Estimates for ideal, clean interfaces

CoAl(110)/TiB(210) stack / surrogate r2SCAN+rVV10 (remark: this method has passed no lab check, and failed one on pairs that react) / interfacial work of separation: 4.46 J m-2
TaGe2(0001)/Fe2O3(0001) / surrogate r2SCAN+rVV10 (remark: this method failed a lab check: work of separation) / interfacial work of separation: 2.22 J m-2
PdGa(100)/BiInO3(010) / surrogate r2SCAN+rVV10 (remark: this method failed a lab check: work of separation) / interfacial work of separation: 1.22 J m-2
P63/mmc Ru(10-10) on Fm-3m LiBr(100) / surrogate r2SCAN+rVV10 (remark: this method failed a lab check: work of separation) / interfacial work of separation: 0.77 J m-2
Im-3m W(110) on P21/c Sr2B2O5(001) / surrogate r2SCAN+rVV10 (remark: this method failed a lab check: work of separation) / interfacial work of separation: 1.21 J m-2
BAs(111)A/Ca2SnO4(010) / surrogate r2SCAN+rVV10 / interfacial work of separation: 2.91 J m-2
Ca(111)/MoB2(10−14) stack / surrogate r2SCAN+rVV10 (remark: this method has passed no lab check, and failed one on pairs that react) / interfacial work of separation: 2.51 J m-2
Fm-3m HgPo(110) on P63/m Nb3Se4(10-10) / surrogate r2SCAN+rVV10 / interfacial work of separation: 1.09 J m-2